Machine-learning estimates, not calculations

## indium(I) bromide (010) (Cmcm) with a pentamolybdenum trisilicide (110) (I4/mcm) overlayer
ML-r²SCAN+rVV10 results
remark: this method failed a lab check: work of separation
W_sep: 1.5 J/m²

## Fm-3m VN(100) on Pnma GeS(100)
ML-r²SCAN+rVV10 results
remark: this method failed a lab check: work of separation
W_sep: 0.75 J/m²

## gallium phosphate (0001) (P3_121) with a distrontium silicide (010) (Pnma) overlayer
ML-r²SCAN+rVV10 results
W_sep: 2.78 J/m²

## P63/mmc Tb(10-11) on P63/mcm Zr5Al3C(10-10)
ML-r²SCAN+rVV10 results
W_sep: 2.55 J/m²

## lanthanum hafnate (110) (Fd-3m) with a lithium peroxide (11-20) (P6_3/mmc) overlayer
ML-r²SCAN+rVV10 results
W_sep: 0.97 J/m²

## gallium nitride (110) (F-43m) with a RbHgF3(110) (Pm-3m) overlayer
ML-r²SCAN+rVV10 results
W_sep: 2.23 J/m²

## Ta4N5(001) (I4/m) with a SrTl(111) (Pm-3m) overlayer
ML-r²SCAN+rVV10 results
W_sep: 1.48 J/m²

## P-3m1 SiTe2(01-11) on P-3m1 BaMg2Bi2(10-11)
ML-r²SCAN+rVV10 results
remark: this method failed a lab check: work of separation
W_sep: 0.32 J/m²

## calcium chromate (100) (I4_1/amd) with a SrSn2As2(0001) (R-3m) overlayer
ML-r²SCAN+rVV10 results
remark: this method failed a lab check: work of separation
W_sep: 0.39 J/m²

## chromium(110)/hafnium germanate (112)
ML-r²SCAN+rVV10 results
remark: this method failed a lab check: a work of adhesion's change between two substrates
W_sep: 2.78 J/m²

## TiW(100) (Fd-3m) [bcc (100)] with a Ta3B2(100) (P4/mbm) overlayer
ML-r²SCAN+rVV10 results
W_sep: 5.64 J/m²

## cadmium(0001) (P6_3/mmc) with a Pd5B2(100) (C2/c) overlayer
ML-r²SCAN+rVV10 results
W_sep: 2.55 J/m²

## P21/m TaS3(10-1) on I4/mmm ZrH2(112)
ML-r²SCAN+rVV10 results
W_sep: 2.16 J/m²

## ruthenium aluminide (110)/Ta-terminated ditantalum boride (001)
ML-r²SCAN+rVV10 results
remark: this method has passed no lab check, and failed one on pairs that react
W_sep: 4.97 J/m²

## bismuth oxysulfide (110) (Pnnm) with a niobium-tin(111) (Pm-3n) overlayer
ML-r²SCAN+rVV10 results
remark: this method failed a lab check: work of separation
W_sep: 2.76 J/m²

## calcium titanium silicate (100) (P2_1/c) with a palladium monogermanide (101) (Pnma) overlayer
ML-r²SCAN+rVV10 results
remark: this method failed a lab check: work of separation
W_sep: 0.77 J/m²

## titanium(0001)/β-gallia-structured alumina(100)
ML-r²SCAN+rVV10 results
remark: this method failed a lab check: a work of adhesion's change between two substrates
W_sep: 1.28 J/m²

## P63/m Si3N4(0001) on R-3m SmSI(0001)
ML-r²SCAN+rVV10 results
W_sep: 0.56 J/m²

## magnesium iodide (0001) (P-3m1) with a pentatitanium trisilicide (10-11) (P6_3/mcm) overlayer
ML-r²SCAN+rVV10 results
remark: this method failed a lab check: work of separation
W_sep: 0.48 J/m²

## I41md NbP(001) on P63/mmc Zn(0001)
ML-r²SCAN+rVV10 results
W_sep: 3.18 J/m²

## tungsten diselenide (0001) (P6_3/mmc) with a potassium phosphide (10-10) (P6_3/mmc) overlayer
ML-r²SCAN+rVV10 results
W_sep: 0.35 J/m²

## calcium pyrovanadate (101) (P-1) with a dimolybdenum carbide (010) (Pbcn) overlayer
ML-r²SCAN+rVV10 results
remark: this method failed a lab check: work of separation
W_sep: 1.89 J/m²

## palladium monogermanide (011) (Pnma) with a cadmium(0001) (P6_3/mmc) overlayer
ML-r²SCAN+rVV10 results
W_sep: 1.53 J/m²

## SrTiN2(001) (P4/nmm) with a copper zinc germanium selenide (001) (I-42m) overlayer
ML-r²SCAN+rVV10 results
W_sep: 1.11 J/m²